Estimates for ideal, clean interfaces

| Formula | Method | Remark | W_sep [J m-2] |
|---|---|---|---|
| WN(0001) (P-6m2) on top of SrAg5(0001) (P6/mmm) | surrogate r²SCAN+rVV10 | - | 3.3 |
| LaCu2(0001) (P6/mmm) on top of TaN(11-20) (P-6m2) | surrogate r²SCAN+rVV10 | - | 3 |
| Ti5Si3(0001) (P6_3/mcm) on top of TlInS2(0001) (P6_3/mmc) | surrogate r²SCAN+rVV10 | this method failed a lab check: work of separation | 1.4 |
| Cd(0001)/Mo-terminated Mo3Si(110) | surrogate r²SCAN+rVV10 | this method has passed no lab check, and failed one on pairs that react | 2.7 |
| Ti2AlC(0001) (P6_3/mmc) on top of AlN(10-10) (P6_3mc) | surrogate r²SCAN+rVV10 | this method failed a lab check: work of separation | 3 |
| Pnma ZrPtGe(001) on I4/mmm ZrAl3(001) | surrogate r²SCAN+rVV10 | - | 3.7 |
| InF3(01-12) (R-3c) on top of RbI(110) (Fm-3m) | surrogate r²SCAN+rVV10 | - | 0.7 |
| Pd20Te7(01-12) (R-3) on top of Pt2Si3(10-10) (P6_3/mmc) | surrogate r²SCAN+rVV10 | - | 2.5 |
| RhSi(100) (P2_13) on top of TlBr(110) (Pm-3m) | surrogate r²SCAN+rVV10 | this method failed a lab check: work of separation | 0.7 |
| Os(10-11) (P6_3/mmc) on top of AgCoO2(0001) (P6_3/mmc) | surrogate r²SCAN+rVV10 | this method failed a lab check: work of separation | 3.2 |
| NiSb2(101) (Pnnm) on top of CaTe(100) (Fm-3m) | surrogate r²SCAN+rVV10 | this method failed a lab check: work of separation | 0.5 |
| GaP(110) (F-43m) on top of K2S(110) (Fm-3m) | surrogate r²SCAN+rVV10 | - | 0.7 |
| NiAl(110) (Pm-3m) on top of RbHoSe2(10-14) (R-3m) | surrogate r²SCAN+rVV10 | this method failed a lab check: work of separation | 0.8 |
| PtGe2(110) (Pnnm) on top of BeSe(110) (F-43m) | surrogate r²SCAN+rVV10 | this method failed a lab check: work of separation | 0.4 |
| CoAl2O4(100) (Fd-3m) on top of V2Se9(110) (C2/c) | surrogate r²SCAN+rVV10 | - | 1.1 |
| HoTl(100) (Pm-3m) on top of LiF(100) (Fm-3m) | surrogate r²SCAN+rVV10 | this method failed a lab check: work of separation | 0.6 |
| P21/c Ba2Bi2O5(100) on I4/mmm Sr3Ti2O7(001) | surrogate r²SCAN+rVV10 | - | 0.5 |
| PdCoO2(0001) (R-3m) on top of ZrO2(110) (Fm-3m) | surrogate r²SCAN+rVV10 | this method failed a lab check: work of separation | 2.5 |
| I41/amd WB(112) on Fm-3m YSe(100) | surrogate r²SCAN+rVV10 | - | 2.1 |
| R-3 CrBr3(0001) on Fm-3m Cs2GeF6(111) | surrogate r²SCAN+rVV10 | - | 0.2 |
| Rh(001)/La-terminated La2SiO5(010) | surrogate r²SCAN+rVV10 | this method failed a lab check: a work of adhesion's change between two substrates | 1.3 |
| P21/c SrBiO3(011) on P63/m Ba4Ta2O9(0001) | surrogate r²SCAN+rVV10 | - | 1.2 |
| AuZn(100) (Pm-3m) on top of RbBr(100) (Fm-3m) | surrogate r²SCAN+rVV10 | this method failed a lab check: work of separation | 0.4 |
| Zr(0001) (P6_3/mmc) on top of PdHg(110) (P4/mmm) | surrogate r²SCAN+rVV10 | - | 3.4 |
| Zr(0001)/PdSi(011) | surrogate r²SCAN+rVV10 | this method has passed no lab check, and failed one on pairs that react | 3.8 |
| Sc5Ge3(10-10) (P6_3/mcm) on top of LaMg(110) (Pm-3m) | surrogate r²SCAN+rVV10 | - | 2.1 |
| Nb3Pt(110) (Pm-3n) on top of VNi3(001) (I4/mmm) | surrogate r²SCAN+rVV10 | - | 4.6 |
| YRh2(100) (Fd-3m) on top of Bi(0001) (R-3m) | surrogate r²SCAN+rVV10 | - | 2.1 |
| I4/mcm Hf2Si(101) on Im-3m Ta(110) | surrogate r²SCAN+rVV10 | - | 3.9 |
| PtCoO2(0001) (R-3m) on top of CuAlTe2(001) (I-42d) | surrogate r²SCAN+rVV10 | this method failed a lab check: work of separation | 3.6 |
| MoB(001) (I4_1/amd) on top of Nb3Al2C(100) (P4_132) | surrogate r²SCAN+rVV10 | - | 4.3 |
| HfRu(110) (Pm-3m) on top of RbCaF3(100) (Pm-3m) | surrogate r²SCAN+rVV10 | this method failed a lab check: work of separation | 1.2 |